Surrogate-model predictions

compound  functional  remark  work of separation per unit area [J/m²]
NbRh3(110) on Y6WO12(01-12)  ML-estimated r2SCAN+rVV10  this method failed a lab check: work of separation  2.25
Ti(0001) on Ti3O(0001)  ML-estimated r2SCAN+rVV10  -  4.69
LaZn(100) on Y3Ge5(011)  ML-estimated r2SCAN+rVV10  -  2.33
Re(10-10) on YSe(100)  ML-estimated r2SCAN+rVV10  -  2.16